ML estimates for possibly hypothetical materials (not calculations):

ML-r2SCAN gives Ag3Zn13 (Amm2) an unscreened Drude ħω_p of 8.24 eV. ML-HSE06 gives tetragonal Sr2NiScO6 (I4/m) a predicted direct gap E_g^dir of 1.55 eV. ML-r2SCAN gives hexagonal Ge3SiN2 (P63/mmc) a Debye velocity of 4.40 km/s. ML-r2SCAN+rVV10 with HSE06 band edges gives an O(As) center in rhombohedral Rb3Ag3As2 (R-3m) (remark: further charges may be stable) a (+1/0) level's depth below the conduction band minimum of 0.54 eV. ML-r2SCAN predicts that orthorhombic Ba2Ti2AlZn5Au8 (Pmmn) has a density ρ of 10.6 g/cc. ML-r2SCAN gives Sc2Ti9In3C5 (I222) an interband contribution to ε_2 at 5 eV of 10.7. ML-r2SCAN predicts that monoclinic Pd8Al2Cu (C2/m) has an interband contribution to ε_2 at 5 eV of 5.32. ML-r2SCAN gives CuPO2 (P63/mmc) a refr. index of 2.18. ML-r2SCAN+rVV10 gives glassy yttrium oxynitride (YO0.766N0.49) (remark: a learned potential made the glass) a mean number of nearest neighbours around a cation of 5.39. ML-r2SCAN predicts that cubic CuY5Te8 (F-43m) has a highest zone-center longitudinal optical phonon frequency of 199 cm-1. ML-HSE06 gives the (100) facet of wurtzite-derived Mg2PN3 (from the bulk band edges) an electron affinity (EA) of -0.79 eV. ML-r2SCAN predicts that Co4Ni8Zn3Ga (P4/mmm) has a mean imaginary dielectric constant ε₂ due to interband transitions at wavelengths of 800 to 2500 nm of 41.2. ML-r2SCAN with HSE06 band edges predicts that a S(N) center in orthorhombic Mg2VN3 (Cmc21) (in the growth that favours it most) (remark: further charges may be stable) has a defect formation energy at the valence band maximum (q = +1) of -0.26 eV. ML-r2SCAN gives monoclinic BaMgMn (C2/m) a 11 component of the elastic stiffness tensor in Voigt notation of 36 GPa. ML-r2SCAN predicts that orthorhombic Pt2GaCrO8 (Cmmm) has a density of states at the Fermi level of 0.278 per eV per atom. ML-HSEsol gives rhombohedral LiSmS2 (R-3m) a volume of 20.7 Å³/atom.